# ML estimates for materials that may not exist (not simulated directly)

Zr(0001) on ZrO2(210) (polar orthorhombic hafnia structure) / ML-r2SCAN+rVV10 with HSE06 band edges / electron barrier height: 1.08 eV
AlN(10−10)–Au(001) interface / ML-r2SCAN+rVV10 with HSE06 band edges / electron barrier height: 3.43 eV
NiAl(110) on BaO-ended BaTiO3(001) (cubic perovskite structure) / ML-r2SCAN+rVV10 with HSE06 band edges / electron barrier height: 0.48 eV
Cr(110) on KBr(001) (rock salt structure) / ML-r2SCAN+rVV10 with HSE06 band edges / electron barrier height: 1.41 eV
La-terminated La2SiO5(010)–RuAl(110) interface / ML-r2SCAN+rVV10 with HSE06 band edges / electron barrier height: 2.38 eV
Sb(0001) on CaWO4(112) (scheelite structure) / ML-r2SCAN+rVV10 with HSE06 band edges / electron barrier height: 1.41 eV
Ga(010) on CaCO3(10−14) (calcite structure) / ML-r2SCAN+rVV10 with HSE06 band edges / electron barrier height: 3.57 eV
polar orthorhombic hafnia-type HfO2(210)–Re(0001) interface / ML-r2SCAN+rVV10 with HSE06 band edges / electron barrier height: 2.53 eV
ScN(001)–Ag(111) interface / ML-r2SCAN+rVV10 with HSE06 band edges / electron barrier height: -0.07 eV
La2SiO5(−101)–Au(001) interface / ML-r2SCAN+rVV10 with HSE06 band edges / electron barrier height: 3.55 eV
Re(0001) on SiO2(110) (rutile structure) / ML-r2SCAN+rVV10 with HSE06 band edges / electron barrier height: 3.70 eV
Zr-terminated CaZrO3(010)–Ni(001) interface / ML-r2SCAN+rVV10 with HSE06 band edges / electron barrier height: 2.39 eV
KBr(110)–Al3Sc(111) interface / ML-r2SCAN+rVV10 with HSE06 band edges / electron barrier height: 2.11 eV
Sr2TiO4(001)–CuAu(101) interface / ML-r2SCAN+rVV10 with HSE06 band edges / electron barrier height: 1.23 eV
Mg-terminated KMgF3(001)–Sc(0001) interface / ML-r2SCAN+rVV10 with HSE06 band edges / electron barrier height: 2.65 eV
Mo(110) on C(111) (diamond structure) / ML-r2SCAN+rVV10 with HSE06 band edges / electron barrier height: 4.06 eV